Estimated by a model fitted to DFT

Within ML-estimated HSE06, one Na atom in place of a host Hf atom as a nearest neighbour of substitutional W on the Hf site in monoclinic HfO2 (remark: shallow levels aren't counted) is found to have a ε(+2/+1) above the valence band maximum of 0.44 eV.
Within estimated HSE06, Ca at a site normally held by Zr directly beside a single Y atom replacing Hf in Hf0.5Zr0.5O2 in hafnia's polar orthorhombic form, with Hf and Zr in alternate (001) planes is found to have a binding energy (positive if they attract) (Ca_Zr(0) + Y_Hf(+1) → Ca_Zr–Y_Hf(+1)) of 0.77 eV.
Within estimated HSE06, Pt on Si's site next to S on Si's site in 4H-SiC is found to have a binding energy (positive if they attract) (Fermi level at the conduction band's bottom) of 1.11 eV.
A complex of Na at a Ga site and a H_i interstitial in β-Ga2O3 was studied in estimated HSE06, where its complex binding energy with E_F at the host's own trapped hole's level equals 0.5 eV.
Within ML-estimated HSE06, a complex of beryllium on the zirconium site and substitutional indium on the zirconium sublattice in monoclinic ZrO2 is found to have a binding energy (positive if they attract) (Fermi level at the conduction band's bottom) of -0.1 eV.
The Ga_Al-Sn_Al pair in α-Al2O3 was studied in ML-predicted HSE06 (remark: shallow levels aren't counted), where its transition level above valence band (-1/-3) equals 7.68 eV.